According to ML-r²SCAN, a neutral Al vacancy defect in orthorhombic BiAl2Ca8 in #71 (Al-rich) has a formation enthalpy of 1.66 eV. At the ML-r2SCAN+U level, a neutral Pb vacancy defect in cubic Sc2Pb2O7 in #227 (Pb-rich) shows a formation enthalpy of 6.67 eV. At the ML-r²SCAN level, a neutral Cu vacancy defect in orthorhombic CuLiNaAs in #31 (Cu-rich) shows a formation enthalpy of 0.52 eV. According to ML-r²SCAN, a neutral Ti vacancy defect in tetragonal TiScAs2 in #123 (Ti-rich) has a formation enthalpy of 2.37 eV. At the ML-GGA-PBEsol level, a neutral Ni vacancy defect in hexagonal NiY in #194 (Ni-rich) shows a formation enthalpy of 0.97 eV. According to ML-r²SCAN, a neutral Ba vacancy defect in monoclinic Ba3SeS2 in #9 (Ba-rich) has a formation enthalpy of 6.95 eV. At the ML-r²SCAN level, a neutral La vacancy in ZnLa2Be2O6 in I4/mmm (La-rich) shows a formation enthalpy of 11.74 eV. According to ML-r²SCAN, a neutral O vacancy in SrNb4O8 in Cm (O-rich) has a formation enthalpy of 5.57 eV. According to ML-r²SCAN, a neutral Ni vacancy defect in tetragonal AgNi5Ge in #123 (Ni-rich) has a formation enthalpy of 0.60 eV. At the ML-r²SCAN level, a neutral As vacancy defect in rhombohedral In2SrAs2 in #166 (As-rich) shows a formation enthalpy of 3.04 eV. According to ML-r²SCAN, a neutral Ti vacancy in Ti4RhSi7 in I212121 (Ti-rich) has a formation enthalpy of 3.51 eV. According to ML-r2SCAN+D4, a neutral Se vacancy defect in monoclinic GeIrSe in #14 (Se-rich) has a formation enthalpy of 3.81 eV. According to ML-r²SCAN, a neutral O vacancy defect in orthorhombic MgRbO in #63 (O-rich) has a formation enthalpy of 6.04 eV. At the ML-r²SCAN level, a neutral N vacancy defect in monoclinic Ti4ThN in #15 (N-rich) shows a formation enthalpy of 4.35 eV. At the ML-r²SCAN level, a neutral S vacancy defect in tetragonal AlLa2KS5 in #140 (S-rich) shows a formation enthalpy of 3.63 eV. According to ML-r²SCAN, a neutral B vacancy defect in trigonal Y2BO3N in #156 (B-rich) has a formation enthalpy of 7.72 eV. According to ML-r²SCAN, a neutral N vacancy defect in orthorhombic Ga2Ba3N4 in #52 (N-rich) has a formation enthalpy of 2.17 eV. At the ML-r²SCAN level, a neutral O vacancy defect in tetragonal ZnLaO2 in #129 (O-rich) shows a formation enthalpy of 5.23 eV. At the ML-r²SCAN level, a neutral Pd vacancy defect in monoclinic In5Pd3 in #8 (Pd-rich) shows a formation enthalpy of 1.08 eV. According to ML-r²SCAN, a neutral La vacancy defect in tetragonal SnAlLa in #109 (La-rich) has a formation enthalpy of 3.50 eV. At the ML-HSE level, a neutral O vacancy in LiYO2 in R-3m (O-rich) shows a formation enthalpy of 6.94 eV. According to ML-r²SCAN, a neutral O vacancy defect in orthorhombic ZnPbO2 in #65 (O-rich) has a formation enthalpy of 3.50 eV. At the ML-r²SCAN level, a neutral N vacancy in Ba3Hf2SiN6 in C2 (N-rich) shows a formation enthalpy of 3.51 eV. At the ML-r²SCAN level, a neutral Al vacancy defect in rhombohedral AlZr2O in #160 (Al-rich) shows a formation enthalpy of 2.73 eV. According to ML-r2SCAN+rVV10, a neutral Se vacancy in Rb3Ce2YSe6 in C2/m (Se-rich) has a formation enthalpy of 4.95 eV. According to ML-r²SCAN, a neutral Ta vacancy defect in cubic PtNbTaZrO9 in #198 (Ta-rich) has a formation enthalpy of 14.90 eV. According to ML-r2SCAN+rVV10, a neutral Ta vacancy defect in trigonal Ta2Pd in #164 (Ta-rich) has a formation enthalpy of 2.87 eV. At the ML-r²SCAN level, a neutral Hf vacancy defect in tetragonal Rh3RuHf4 in #139 (Hf-rich) shows a formation enthalpy of 1.97 eV. At the ML-r²SCAN level, a neutral Nd vacancy defect in tetragonal AlNdO3 in #140 (Nd-rich) shows a formation enthalpy of 13.49 eV. At the ML-r²SCAN level, a neutral O vacancy defect in trigonal WCrScO6 in #163 (O-rich) shows a formation enthalpy of 5.46 eV. According to ML-r²SCAN, a neutral Sm vacancy defect in orthorhombic Al5O9Sm in #36 (Sm-rich) has a formation enthalpy of 14.96 eV. According to ML-r²SCAN, a neutral Ti vacancy in Ti3Ir5 in P4/mmm (Ti-rich) has a formation enthalpy of 3.63 eV.